Output of a DFT surrogate for materials that may not exist (not simulated directly):

At the ML-r²SCAN level, CuMnInSe₃ (space group C222₁) shows a hole mass of 1.29 m_e.